Estimates for ideal, clean interfaces

P63/mmc MoS2(0001) on Pnma BaBr2(001) was studied in ML-predicted r2SCAN+rVV10, where its ideal work of separation equals 0.27 J/m².
a Rh(111) coating on MoSi2(101) was studied in ML-predicted r2SCAN+rVV10 (remark: this method has passed no lab check, and failed one on pairs that react), where its ideal work of separation equals 4.68 J/m².
ErMg(100)/Zr(10-10) was studied in ML-predicted r2SCAN+rVV10, where its ideal work of separation equals 2.54 J/m².
an Ir(111) coating on YPO4(100) was studied in ML-predicted r2SCAN+rVV10 (remark: this method failed a lab check: a work of adhesion's change between two substrates), where its ideal work of separation equals 0.84 J/m².
Within ML-predicted r2SCAN+rVV10, Pd2Si(0001)/Si2N2O(100) (remark: this method failed a lab check: work of separation) is found to have an ideal work of separation of 2.43 J/m².
F-43m LiZnP(110) on Pm-3m Ca3SnO(110) was studied in ML-predicted r2SCAN+rVV10, where its ideal work of separation equals 0.95 J/m².
a La(001) coating on TiSi-terminated Ti5Si3(0001) was studied in ML-predicted r2SCAN+rVV10 (remark: this method has passed no lab check, and failed one on pairs that react), where its ideal work of separation equals 2.57 J/m².
Fdd2 PdF4(010) on Fm-3m HfO2(111) was studied in ML-predicted r2SCAN+rVV10, where its ideal work of separation equals 1.29 J/m².
Al(110)/Nb3Se4(10-10) was studied in ML-predicted r2SCAN+rVV10, where its ideal work of separation equals 1.41 J/m².
Within ML-predicted r2SCAN+rVV10, I4/mcm CoSn2(110) on Fm-3m SnF3(100) (remark: this method failed a lab check: work of separation) is found to have an ideal work of separation of 0.51 J/m².
Ti5Al2C3(0001)/Ti3AlC(110) was studied in ML-predicted r2SCAN+rVV10, where its ideal work of separation equals 4.13 J/m².
Within ML-predicted r2SCAN+rVV10, Fm-3m Pd(100) on Fd-3m HfW2(111) is found to have an ideal work of separation of 5.72 J/m².
Within ML-predicted r2SCAN+rVV10, HfB2(0001)/LuRh2(100) is found to have an ideal work of separation of 4.96 J/m².
Within ML-predicted r2SCAN+rVV10, Ru5Si3(100)/V(110) is found to have an ideal work of separation of 5.64 J/m².
Within ML-predicted r2SCAN+rVV10, BaSe(100)/LaN(100) is found to have an ideal work of separation of 0.52 J/m².
Within ML-predicted r2SCAN+rVV10, Cu2S(101)/LaInO3(001) is found to have an ideal work of separation of 0.96 J/m².
Cmce CoGe2(110) on F-43m SiGe(110) was studied in ML-predicted r2SCAN+rVV10 (remark: this method failed a lab check: work of separation), where its ideal work of separation equals 2.27 J/m².
Within ML-predicted r2SCAN+rVV10, TaN(10-11) [P-62m]/YMg(110) is found to have an ideal work of separation of 3.07 J/m².
Within ML-predicted r2SCAN+rVV10, Li2Se(111)/CaZn2As2(0001) is found to have an ideal work of separation of 0.97 J/m².
Within ML-predicted r2SCAN+rVV10, Ni(111)/YH2(110) is found to have an ideal work of separation of 2.43 J/m².
Within ML-predicted r2SCAN+rVV10, Ca3SnO(100)/MgTe2(100) is found to have an ideal work of separation of 1.26 J/m².
Within ML-predicted r2SCAN+rVV10, Cr2AlC(10-10)/Hf2Ge(101) is found to have an ideal work of separation of 2.57 J/m².
I4/mcm Nb5Si3(100) on P-421m AgYTe2(001) was studied in ML-predicted r2SCAN+rVV10 (remark: this method failed a lab check: work of separation), where its ideal work of separation equals 1.59 J/m².
Within ML-predicted r2SCAN+rVV10, P4/mmm MnIr(110) on Pm-3m TiIr3(110) is found to have an ideal work of separation of 5.16 J/m².